Learned estimates of DFT results for materials that may not exist (not simulated directly)

Cu<sub>2</sub>BeGeSe<sub>4</sub> (No. 82), (1 0 1) face / ML-r²SCAN / surface energy: 0.47 J m⁻²
Sc<sub>4</sub>ON<sub>3</sub> (No. 221) / ML-r²SCAN / bulk elastic modulus: 212 GPa
Ag47SbS24 (Amm2), (100) surface / ML-r²SCAN / ionisation energy: 5.36 eV
Y6WO12 (R-3), interstitial H / ML-HSE (remark: further charges may be stable) / charge-state transition level (+/0) referenced to the VBM: 3.51 eV